Surrogate-model predictions

{"formula": "Pa-3 PdSb2 (100)/Fm-3m KBr (100)", "xc": "ML-predicted r2SCAN+rVV10", "remark": "this method failed a lab check: work of separation", "ideal work of separation [J m⁻²]": 0.26}
{"formula": "Ni (111) deposited on Si-terminated CoSi (111)", "xc": "ML-predicted r2SCAN+rVV10", "remark": "this method has passed no lab check, and failed one on pairs that react", "ideal work of separation [J m⁻²]": 4.24}
{"formula": "Pmc2_1 ScAlN2 (010) [wurtzite (10-10)]/I4/m Ba2CaWO6 (112)", "xc": "ML-predicted r2SCAN+rVV10", "ideal work of separation [J m⁻²]": 1.95}
{"formula": "P6/mmm ThIr5(11-21) on P4/mbm Nb3B2(110)", "xc": "ML-predicted r2SCAN+rVV10", "ideal work of separation [J m⁻²]": 5.31}